Surrogate-model predictions for possibly hypothetical materials

| crystal | space group | theory | result |
|---|---|---|---|
| Li5NbO4 | P1 | ML-r²SCAN+rVV10 | hole mass 2.0 m_e |
| Sr₃PtSe₂ | Immm, No. 71 | ML-r²SCAN+rVV10 | hole mass 0.8 m_e |
| NaHg₂AcS₄ | I-42m, No. 121 | ML-r²SCAN+rVV10 | hole mass 0.9 m_e |
| Sr4HfTi3O12 | Cmmm | ML-r²SCAN | hole mass 2.3 m_e |
| Li₃Ca₂Br₄Cl₃ | Immm, No. 71 | ML-r²SCAN+rVV10 | hole mass 2.1 m_e |
| K₂Na₃Ir₂PdF₁₄ | P2₁2₁2₁, No. 19 | ML-r²SCAN | hole mass 28 m_e |
| Hf₃Ti₂SiN₈ | C2/m, No. 12 | ML-r²SCAN | hole mass 0.8 m_e |
| Sr₆Hf₃B₄W₂S₂₀ | P2₁/m, No. 11 | ML-r²SCAN+rVV10 | hole mass 3 m_e |
| C₁₀H₈Br₂CdI₂N₂ | P2₁/c, No. 14 | ML-r²SCAN+rVV10 | hole mass 3.1 m_e |
| PaGeO₄F | C2/m, No. 12 | ML-r²SCAN | hole mass 2.4 m_e |
| C₈H₈P₂Br₂ | C2/m, No. 12 | ML-r²SCAN+rVV10 | hole mass 4 m_e |
| GaTi₂TaO₈ | P2₁/m, No. 11 | ML-r²SCAN | hole mass 3.2 m_e |
| SrSn3(P2O7)2 | P21/c | ML-r²SCAN | hole mass 2.3 m_e |
| zinc metatitanate | Cmc2₁, No. 36 | ML-r²SCAN | hole mass 2.0 m_e |
| Zr₂TiO₆ | C2/m, No. 12 | ML-r²SCAN | hole mass 2.0 m_e |
| Ac2Ti3GaAsO13 | Cmc21 | ML-r²SCAN | hole mass 4 m_e |
| Sr₃HfO₅ | Pmc2₁, No. 26 | ML-r²SCAN, averaged at 300 K, over all directions | mean hole mass 4 mₑ |
| C2H5Li2NO6S | Pna21 | ML-r²SCAN+rVV10 | hole mass 18 m_e |
| LaY₃Mo₄O₁₄ | P-1, No. 2 | ML-r²SCAN+U+rVV10 | hole mass 2.8 m_e |
| MgGaBO₄ | Cmcm, No. 63 | ML-r²SCAN | hole mass 2.0 m_e |
| CsC₄O₃N₂H₄Br | P2₁/c, No. 14 | ML-r²SCAN | hole mass 11 m_e |
| LiZnBiO₃ | P2₁, No. 4 | an ML model of a calculation of effective masses (r²SCAN on HSE06's structure, without spin-orbit coupling) | mean hole mass 2.8 mₑ |
| FrMgAlF₆ | R-3c, No. 167 | ML-r²SCAN+U | hole mass 13 m_e |
| Y₃FeO₆ | Cmc2₁, No. 36 | ML-r²SCAN | hole mass 6 m_e |